Surrogate-model predictions

Calculations on hexagonal TiB2(10-11)/orthorhombic Zr3AlN(001) with ML-r²SCAN+rVV10 yield a work of separation (WoS) of 3.2 J/m2.
With ML-r²SCAN+rVV10, we obtain for hexagonal Be(0001)/tetragonal Ni3P(110) a work of separation (WoS) of 3.2 J/m2.